Estimates, from a fitted model

Columns: ML-estimated direct gap [eV]; ML-estimated formation enthalpy [eV/atom]; ML-estimated band gap [electron volts]; ML-estimated highest phonon frequency [cm⁻¹]; ML-estimated modulus of elasticity [GPa]
Cd2Ta2S7: 1.36 -0.90 1.3 410 61
rubidium tetrachloropalladate: 3.20 -1.65 1.9 328 18
Cs₂LiLa(IBr₂)₂: 4.74 -2.04 5.1 212 19
O₇V₂Ce₀.₁Yb₁.₉: 1.79 -3.14 1.5 739 240
Al₆Se₇: 2.57 -0.95 2.5 434 46
RbAsO3: 5.66 -1.78 4.9 914 37
Mo₀.₉₅₇La₀.₀₄₃Te₂: 0.86 -0.34 0.79 283 67
RbCdAsS₃: 3.04 -0.75 2.5 388 30
Mn₀.₂Sn₀.₈S: 1.31 -0.59 1.2 289 48
RuSe6S6: 1.76 -0.09 1.4 435 23
CuMgO2: 2.30 -1.92 1.7 581 220
In₂S₂Te: 2.43 -0.64 2.0 332 31
In₂.₀₈₅S₂.₈O₀.₂: 2.44 -0.78 2.1 424 61
Sb3BiSe6: 1.01 -0.26 0.9 215 40
Pb₀.₅Ba₀.₅Ti₀.₉₉₅Mn₀.₀₀₅O₃: 3.54 -2.98 3.4 743 150
Ag0.95Rb0.05F: 3.44 -1.17 3.0 259 33
La₁.₀₇Bi₀.₉₃S₃: 1.35 -1.44 1.0 301 73
NiMoS4: 1.10 -0.56 0.78 481 80
Na₂ReO₃: 1.62 -1.80 1.1 625 140
InSb₀.₉₉Bi₀.₀₁: 0.41 -0.15 0.17 179 54
BaSrAg₂As₂ (P3̄m1, No. 164): 0.66 -0.85 0.67 173 79
Mg4SiP4: 2.12 -0.72 2.0 468 90
Cs₂AgBiBr₅.₇₃I₀.₂₇ (Fm3̄m, No. 225): 2.50 -1.24 2.2 179 23
NdHoAgSe3: 1.91 -1.67 1.6 187 73
SrMgCl₄: 7.67 -2.54 7.2 310 33
La₀.₄Y₀.₆N₀.₉₄: 1.26 -1.78 1.5 448 220
H₈AuC₂S₂N₄Cl₀.₉F₀.₁: 3.30 -0.12 3.0 3408 15
Ta₀.₅₂Hf₀.₄₈N₀.₅O₁.₅: 2.74 -2.91 2.2 832 280
TlAlSnS4 (I-4): 2.93 -0.79 2.4 482 31
BaIn₂SnSe₆: 2.20 -0.95 1.8 244 41
Mo₀.₉₇W₀.₀₃O₂ (P2₁/c, No. 14): 1.28 -2.05 0.9 751 260
NiS₀.₇₅Se₀.₂₅: 1.06 -0.47 0.12 346 120